Estimated by a model fitted to DFT

Calculations on Pm-3m MgAg(110) on Fd-3m Si(110) with estimated r2SCAN+rVV10 (remark: this method failed a lab check: work of separation) yield a work of separation W$_{sep}$ of 2.1 J m⁻².

With estimated r2SCAN+rVV10, we obtain for Pnnm In$_{4}$Se$_{3}$(010) covered by P4/mmm Ba$_{2}$Nb$_{5}$O$_{9}$(001) (remark: this method failed a lab check: work of separation) a work of separation W$_{sep}$ of 0.58 J m⁻².

With estimated r2SCAN+rVV10, we obtain for Pt$_{3}$Sn(111)/wurtzite-type BeO(11−20) (remark: this method failed a lab check: a work of adhesion's change between two substrates) a work of separation W$_{sep}$ of 0.58 J m⁻².

With estimated r2SCAN+rVV10, we obtain for Pm-3m CsPbBr$_{3}$(100) covered by F-43m TaRuSb(110) a work of separation W$_{sep}$ of 1.16 J m⁻².

Calculations on Cd(0001)/CuAl2-type Ta$_{2}$Si(112) with estimated r2SCAN+rVV10 (remark: this method has passed no lab check, and failed one on pairs that react) yield a work of separation W$_{sep}$ of 2.06 J m⁻².

With estimated r2SCAN+rVV10, we obtain for Fm-3m Na$_{2}$S(111) covered by Pm-3m ScPt(111) (remark: this method failed a lab check: work of separation) a work of separation W$_{sep}$ of 1.38 J m⁻².

With estimated r2SCAN+rVV10, we obtain for Immm RbO(001) covered by P4$_{2}$/mnm GeO$_{2}$(100) a work of separation W$_{sep}$ of 0.52 J m⁻².

Calculations on Fd-3m ZnAl$_{2}$O$_{4}$(110) covered by I-4 Zr$_{3}$Te(110) with estimated r2SCAN+rVV10 (remark: this method failed a lab check: work of separation) yield a work of separation W$_{sep}$ of 2.95 J m⁻².